# Values estimated by a neural network for materials that may not exist

SrPdInGa (space group R3m, No. 160) by ML-DFT-r2SCAN → abs. cross section per particle volume (small sphere in water, 400–700 nm) 30.2 μm²/μm³
Au2ZrGa6 (space group P6/mmm) by ML-DFT-r2SCAN → abs. cross section per particle volume (small sphere in water, 400–700 nm) 9.7 μm²/μm³
Y5Nb3Cu2Sb3 (space group P4/mbm, No. 127) by ML-DFT-r2SCAN → abs. cross section per particle volume (small sphere in water, 400–700 nm) 14.8 μm²/μm³
MnZnSr6 (space group P4/mmm, No. 123) by ML-DFT-r2SCAN → abs. cross section per particle volume (small sphere in water, 400–700 nm) 52.5 μm²/μm³
Hf3MgSc26GeN19 (space group P4/mmm) by ML-r2SCAN+rVV10 → abs. cross section per particle volume (small sphere in water, 400–700 nm) 23.7 μm²/μm³
UPd6Ge5 (space group I41/amd, No. 141) by ML-DFT-r2SCAN → abs. cross section per particle volume (small sphere in water, 400–700 nm) 17.6 μm²/μm³
SrAg2 (space group I41/amd, No. 141) by ML-DFT-r2SCAN → abs. cross section per particle volume (small sphere in water, 400–700 nm) 34.7 μm²/μm³
Sc2HfC (space group P63/mmc) by ML-DFT-r2SCAN → abs. cross section per particle volume (small sphere in water, 400–700 nm) 19.6 μm²/μm³
La3In2Ga (space group P-3m1, No. 164) by ML-DFT-r2SCAN → abs. cross section per particle volume (small sphere in water, 400–700 nm) 16.5 μm²/μm³
Ga2Pd6GeB (space group R-3m, No. 166) by ML-DFT-r2SCAN → abs. cross section per particle volume (small sphere in water, 400–700 nm) 17.8 μm²/μm³
Ga3Ge (space group P4/mmm) by ML-DFT-r2SCAN → abs. cross section per particle volume (small sphere in water, 400–700 nm) 2.51 μm²/μm³
Ca2MgAl4Ge3 (space group P-4m2, No. 115) by ML-DFT-r2SCAN → abs. cross section per particle volume (small sphere in water, 400–700 nm) 11.3 μm²/μm³